Approximate values from a learned model for materials that may not exist (not calculations).

We ran ML-r2SCAN+rVV10 on amorphous germanium-silicon-selenium (8 at.% Ge, 46 at.% Si and 46 at.% Se) (remark: a learned potential made the glass) and found that its material density is 3.4 g cm⁻³. We ran ML-r2SCAN+rVV10 on NaLaCuSbH₂O₅ (C2, monoclinic) and found that its E_form is -1.8 eV per atom. When the interface of In₀.₆₈₇₅Ga₀.₃₁₂₅As with Zn₀.₅₆₂₅Cd₀.₂₅Mg₀.₁₈₇₅Se on InP(001) is calculated with ML-HSE06 + SOC (remark: this method failed a lab check), the valence band offset Ev(In₀.₆₈₇₅Ga₀.₃₁₂₅As) − Ev(Zn₀.₅₆₂₅Cd₀.₂₅Mg₀.₁₈₇₅Se) is 1.0 eV. When BPd₃O₄ (Pm3̄n, cubic) is calculated with ML-r2SCAN, the ħω_p is 2.2 eV. We ran ML-r2SCAN with HSE06 band edges on the Ta_Gd defect in GdBO₃ (gadolinium borate) (R3̄c, rhombohedral) (optimal growth conditions for forming the defect) (remark: further charges may be stable) and found that its formation energy for EF in the middle of the band gap is 0.7 eV. When the (0 0 1) facet of VO(SeO₄) (P4/n, tetragonal) is calculated with ML-r2SCAN+U+rVV10, the valence band maximum below the vacuum level is 7.3 eV. We ran ML-r2SCAN on a stack with Cs oxide between amorphous SiO₂ and amorphous HfO₂ at a coverage of 3.6×10¹⁴ cations/cm² (remark: a learned potential made the glass; this method failed a lab check; the HfO2 is largely crystalline) and found that its ΔVT is -2.19 V. When the interface of KNb₀.₇₅Sb₀.₂₅O₃ with KTa₀.₇₅Nb₀.₂₅O₃ on KTaO₃(001) is calculated with an ML model of a dielectric-dependent hybrid + SOC (remark: this method failed a lab check), the conduction band offset Ec(KTa₀.₇₅Nb₀.₂₅O₃) − Ec(KNb₀.₇₅Sb₀.₂₅O₃) is 0.3 eV.